| Compound | Space group | Case | Method | Remark | Result |
|---|---|---|---|---|---|
| MgHg2S3 | Cmc21 | S on Hg's site | ML-r²SCAN+rVV10 with HSE06 band edges | further charges may be stable | transition level above valence band (+1/0) 0.72 eV |
| B16CrOs6Ti(10-10) slab | P-6m2 | - | ML-DFT-LDA | - | work function 5.14 eV |